In place of calculations or measurements, all entries below give a machine-learned model's estimate of what the named method would yield. Some random noise has been added.

Checked the ML-HSE06 hybrid DFT binding energy of the complex (neutral defects, energy cost of separating the pair) for the B_Ge–Agᵢ pair in zinc-blende SiGe (No. 216, ordered alloy) and got 1.2 eV.
The value we adopt for the ML-HSE06 hybrid DFT pair binding energy (energy cost of separating the pair) for neutral pair from neutral constituents of a nearest-neighbor S_i–S_i pair in zinc-blende SiGe (ordered mixed crystal) is 0.55 eV.
Applied to the complex formed when gold at an interstitial site joins the dopant-decorated vacancy Zn4V in Si, ML-HSE06 hybrid DFT gives the interstitial trapping energy (energy before capture minus energy after, neutral charge states throughout) as about 3.3 eV.
Result for a complex of an interstitial chromium atom and a copper atom occupying a silicon lattice site in zinc-blende Si₀.₅Ge₀.₅ (ordered alloy structure), ML-HSE06 hybrid DFT level, association energy for neutral pair from neutral constituents (energy released on pairing): 2.4 eV.
